Surrogate-model predictions

When a Sb(0001) [R-3m]/V₈N(110) [P4₂/mnm] stack is calculated with estimated r²SCAN+rVV10, the work of separation is 2.93 J m-2.

When a CaGeN₂(101) [I-42d]/LaAlO₃(0001) [R-3c] stack is calculated with estimated r²SCAN+rVV10, the work of separation is 1.96 J m-2.

When a LaS(100) [Fm-3m]/BaAgP(10-10) [P6₃/mmc] stack is calculated with estimated r²SCAN+rVV10 (remark: this method failed a lab check: work of separation), the work of separation is 0.71 J m-2.

When a LaOF(100) [P4/nmm]/Bi₂MgO₆(110) [P4₂/mnm] stack is calculated with estimated r²SCAN+rVV10, the work of separation is 1.32 J m-2.

We ran estimated r²SCAN+rVV10 on a PtSe₂(0001) [P-3m1]/ZnS(10-10) [P6₃mc] stack (remark: this method failed a lab check: work of separation) and found that its work of separation is 0.39 J m-2.

When the Zn(0001)/YSi(111) interface is calculated with estimated r²SCAN+rVV10 (remark: this method has passed no lab check, and failed one on pairs that react), the work of separation is 1.59 J m-2.

We ran estimated r²SCAN+rVV10 on a Ba₃V₂O₈(01-12) [R-3m]/Na₂PtO₂(010) [Immm] stack and found that its work of separation is 0.69 J m-2.

We ran estimated r²SCAN+rVV10 on a GaP(100) [F-43m]/P(010) [Cmce] stack and found that its work of separation is 0.37 J m-2.

When Pm-3m LiTl(111) on I4/mcm Mo5Si3(101) is calculated with estimated r²SCAN+rVV10, the work of separation is 2.06 J m-2.

We ran estimated r²SCAN+rVV10 on a NiAs(10-10) [P6₃/mmc]/Mg(10-11) [P6₃/mmc] stack and found that its work of separation is 2 J m-2.

When P-421c Pd4S(100) on Pm-3m HfRu(110) is calculated with estimated r²SCAN+rVV10, the work of separation is 4.45 J m-2.

When P6/mmm ScB2(10-11) on P63/mmc Ru2B3(10-10) is calculated with estimated r²SCAN+rVV10, the work of separation is 3.8 J m-2.

We ran estimated r²SCAN+rVV10 on a Cr₂AlC(10-10) [P6₃/mmc]/GeO₂(110) [P4₂/mnm] stack (remark: this method failed a lab check: work of separation) and found that its work of separation is 1.62 J m-2.

We ran estimated r²SCAN+rVV10 on an YGe₃(001) [Cmcm]/YSi₂(10-10) [P6/mmm] stack and found that its work of separation is 1.61 J m-2.

When a Hf₃AlN(021) [Cmcm]/AlB₂(10-12) [P6/mmm] stack is calculated with estimated r²SCAN+rVV10, the work of separation is 4.31 J m-2.

We ran estimated r²SCAN+rVV10 on a NdBO₃(100) [Pnma]/SrCaSi(001) [Pnma] stack and found that its work of separation is 1.45 J m-2.